Task: estimate the ML-r²SCAN+rVV10 result for a-In24Si33Te43 (at.%) (remark: a learned potential made the glass).
Answer: mass density 4.95 g/cc

Task: estimate the ML-DFT-HSE06 result for La_Cu in tetragonal CuGa3As2Se2 (P-4m2) (remark: further charges may be stable).
Answer: E(+/0) - E_VBM 0.97 eV

Task: estimate the ML-r²SCAN+rVV10 result for orthorhombic Ag2ZnIn2S5 (C2221).
Answer: valence-band hole effective mass 0.96 m_0

Task: estimate the ML-DFT-r2SCAN result for YH2 on ZnO(000-1).
Answer: interfacial energy -4.97 J m-2

Q: What does ML-r²SCAN+rVV10 with HSE06 band edges give for the cubic LaMg (100)/tetragonal SnO2 (100) interface, fit 3 (remark: this method failed a lab check)?
A: The Schottky barrier height for electrons is -0.74 eV.

Task: estimate the ML-r²SCAN with HSE06's shift result for a-ZnO–MgO–HfO2 (75 mol% ZnO, 14 mol% MgO, 11 mol% HfO2) (remark: a learned potential made the glass; this method failed a lab check).
Answer: predicted Tauc bandgap Eg 2.81 eV

Task: estimate the ML-DFT-r2SCAN result for tetragonal Rb3Ag2MgF9 (P4/mmm).
Answer: heat of formation -2.53 eV atom⁻¹

Task: estimate the ML-DFT-r2SCAN result for orthorhombic RuO2F (Imma).
Answer: Drude plasma frequency 2.97 eV